We used a machine-learned model to estimate what the named method would give for every value below; these are not calculations or measurements. Some random noise has been added.

Going by surrogate r2SCAN, the film-substrate work of separation (including relaxation, with the impurity remaining on the surface where it is more stable) for the Au(001)/IrO2(100) (rutile structure) interface after the addition of N at a dose of 5.9e14 cm^-2 (remark: not checked against measurements) should be 0.05 J/m2.
For the Ag(111)/N-ended Ta2N(-12-11) (ε-Fe2N structure) interface after the addition of 1.4e15 atoms/cm² of N (remark: not checked against measurements), the relaxed work of separation at the surrogate r2SCAN level of theory is 0.6 J/m2.
If surrogate HSE06 is used for the first-neighbour pair formed by one Re atom in place of a host Mo atom and a vacant Mo site in monolayer MoS2, the resulting defect binding energy (pair and separate parts all uncharged, positive means bound) is 1.0 eV.
The surrogate HSE06 data give the binding energy (separated minus paired, all defects neutral) for the first-neighbour pair formed by a single Ga atom replacing Ti and Te occupying one O site in anatase TiO2 as 1.5 eV.
Question: For the first-neighbour pair formed by C on the O sublattice and the P-on-O substitution in MgO, what is the binding energy (cost of moving the two defects far apart, all species neutral) in surrogate HSE06? Answer: 1.8 eV.
Within the surrogate HSE06 approximation, the neutral-state binding energy for a complex of interstitial vanadium and the Cu_i defect at nearest-neighbour separation in germanium takes the value about 0.8 eV.
Within the surrogate HSE06 approximation, the complex binding energy (sum of the two neutral formation energies minus that of the neutral pair) for B occupying one Zn site with a single Ni interstitial as its nearest neighbour in ZnTe (F-43m) takes the value 1.3 eV.
